{"formula": "Au₂Ru₂Ca₂C", "sg": "No. 12", "xc": "ML-DFT-r2SCAN", "reflectivity at the dip [%]": 47}
{"formula": "ScTiNi6", "sg": "P-6m2", "xc": "ML-DFT-r2SCAN", "reflectivity at the dip [%]": 59}
{"formula": "Ir₃Cr", "sg": "No. 221", "xc": "ML-DFT-r2SCAN", "reflectivity at the dip [%]": 59}
{"formula": "HfPtCuIn", "sg": "F-43m", "xc": "ML-DFT-r2SCAN", "reflectivity at the dip [%]": 37}
{"formula": "Hf6Sn3C4", "sg": "P63/mmc", "xc": "ML-DFT-r2SCAN", "reflectivity at the dip [%]": 45}
{"formula": "Ca2ScFe", "sg": "P4/nmm", "xc": "ML-r²SCAN+rVV10", "reflectivity at the dip [%]": 46}
{"formula": "BiSc₆P₂Se₃", "sg": "No. 12", "xc": "ML-DFT-r2SCAN", "reflectivity at the dip [%]": 29}
{"formula": "Au₃Ce₂La", "sg": "No. 123", "xc": "ML-DFT-r2SCAN", "reflectivity at the dip [%]": 48}
{"formula": "Nb₆MnTi₁₅Hf", "sg": "No. 15", "xc": "ML-DFT-r2SCAN", "reflectivity at the dip [%]": 53}
{"formula": "CoPt₂La₂", "sg": "No. 127", "xc": "ML-DFT-r2SCAN", "reflectivity at the dip [%]": 46}
{"formula": "LaAl₃Zn₂Ga₃PIr₂", "sg": "No. 6", "xc": "ML-DFT-r2SCAN", "reflectivity at the dip [%]": 49}
{"formula": "Mg₃Ni₄Sc₄Sb₅", "sg": "No. 115", "xc": "ML-r²SCAN+rVV10", "reflectivity at the dip [%]": 40}
{"formula": "Sn₆Ag₃Mg₁₇", "sg": "No. 157", "xc": "ML-DFT-r2SCAN", "reflectivity at the dip [%]": 63}
{"formula": "Rh₄TiSc₃", "sg": "No. 136", "xc": "ML-DFT-r2SCAN", "reflectivity at the dip [%]": 35}
{"formula": "Hf₃Co₂BiTeRh₂", "sg": "No. 65", "xc": "ML-r²SCAN+rVV10", "reflectivity at the dip [%]": 44}
{"formula": "Al₁₆Pt₇Ti₆", "sg": "No. 157", "xc": "ML-DFT-r2SCAN", "reflectivity at the dip [%]": 45}
{"formula": "BaTiIrCu", "sg": "R3m", "xc": "ML-r²SCAN+rVV10", "reflectivity at the dip [%]": 44}
{"formula": "WRuHf", "sg": "No. 74", "xc": "ML-DFT-r2SCAN", "reflectivity at the dip [%]": 57}
{"formula": "RuRhP", "sg": "Immm", "xc": "ML-DFT-r2SCAN", "reflectivity at the dip [%]": 48}
{"formula": "ScMn2B2C", "sg": "I4/mmm", "xc": "ML-DFT-r2SCAN", "reflectivity at the dip [%]": 48}
{"formula": "RhNi₃La₂", "sg": "No. 31", "xc": "ML-DFT-r2SCAN", "reflectivity at the dip [%]": 54}
{"formula": "MgSiGeRh", "sg": "No. 146", "xc": "ML-DFT-r2SCAN", "reflectivity at the dip [%]": 45}
{"formula": "ZnRh₅Ti₄", "sg": "No. 123", "xc": "ML-DFT-r2SCAN", "reflectivity at the dip [%]": 45}
{"formula": "ZnTi₃Zr₃Sb", "sg": "No. 146", "xc": "ML-r²SCAN+rVV10", "reflectivity at the dip [%]": 49}
{"formula": "Au₅As", "sg": "No. 123", "xc": "ML-DFT-r2SCAN", "reflectivity at the dip [%]": 58}
{"formula": "Zr5Ru4Ni", "sg": "P4/mmm", "xc": "ML-DFT-r2SCAN", "reflectivity at the dip [%]": 46}
{"formula": "AgGaAl5", "sg": "P4/mmm", "xc": "ML-DFT-r2SCAN", "reflectivity at the dip [%]": 78}
{"formula": "RhFeTi₄", "sg": "No. 225", "xc": "ML-DFT-r2SCAN", "reflectivity at the dip [%]": 53}
{"formula": "Nb₅Ta₄Y", "sg": "No. 123", "xc": "ML-DFT-r2SCAN", "reflectivity at the dip [%]": 45}
{"formula": "Sn₆Au₂LaSr₃", "sg": "No. 191", "xc": "ML-DFT-r2SCAN", "reflectivity at the dip [%]": 44}
{"formula": "YMgPt2Ga2", "sg": "P-3m1", "xc": "ML-DFT-r2SCAN", "reflectivity at the dip [%]": 35}
{"formula": "Ir6CoRu", "sg": "R-3m", "xc": "ML-DFT-r2SCAN", "reflectivity at the dip [%]": 70}